{"formula": "tetragonal PbK₃Cl₇", "sg": "P4/mbm, No. 127", "xc": "ML-r²SCAN+rVV10", "energy of formation [eV/atom]": -1.7}
{"formula": "monoclinic Y₃CeTe₆", "sg": "P2₁/m, No. 11", "xc": "ML-DFT (r2SCAN)", "mean electron mass [m_e]": 0.7}